Estimated by a model fitted to DFT

ditungsten boride (101) grown on lutetium monosulfide (100) / estimated r2SCAN+rVV10 / work of separation: 3.07 J/m²
lanthanum copper oxyselenide (102) grown on uranium trioxide (110) / estimated r2SCAN+rVV10 / work of separation: 0.92 J/m²
Cu15Si4 (110) grown on trimolybdenum silicide (110) / estimated r2SCAN+rVV10 / work of separation: 4.72 J/m²
zinc monoarsenide (010) grown on sodium iodide (110) / estimated r2SCAN+rVV10 / work of separation: 0.36 J/m²
nickel monosilicide (001) grown on MgCu2 (100) / estimated r2SCAN+rVV10 / work of separation: 3.37 J/m²
Mo(110) on ZrSi(111) (FeB structure) / estimated r2SCAN+rVV10 (remark: this method has passed no lab check, and failed one on pairs that react) / work of separation: 4.15 J/m²
barium chloride (100) grown on boron arsenide (100) / estimated r2SCAN+rVV10 / work of separation: 0.7 J/m²
NdHg (110) grown on cubic cadmium selenide (110) / estimated r2SCAN+rVV10 (remark: this method failed a lab check: work of separation) / work of separation: 1.13 J/m²
Ni3Ge (100) grown on silicon (100) / estimated r2SCAN+rVV10 (remark: this method failed a lab check: work of separation) / work of separation: 3.99 J/m²
Fm-3m InTe(100) on Pm-3m FeNi3(100) / estimated r2SCAN+rVV10 / work of separation: 2.06 J/m²
t-HfO2 (101) grown on zinc oxide (0001)B / estimated r2SCAN+rVV10 / work of separation: 2.42 J/m²
nickel(II) sulfide (11-20) grown on niobium monoxide (100) / estimated r2SCAN+rVV10 / work of separation: 2.95 J/m²
Fm-3m ScS(100) on Fm-3m LiBr(110) / estimated r2SCAN+rVV10 (remark: this method failed a lab check: work of separation) / work of separation: 0.39 J/m²
YPt3 (100) grown on K2HgO2 (001) / estimated r2SCAN+rVV10 (remark: this method failed a lab check: work of separation) / work of separation: 0.61 J/m²
thorium monotelluride (110) grown on aluminum (110) / estimated r2SCAN+rVV10 / work of separation: 1.75 J/m²
Pa-3 PdSb2(110) on P21/c Pt5Se4(001) / estimated r2SCAN+rVV10 / work of separation: 1.37 J/m²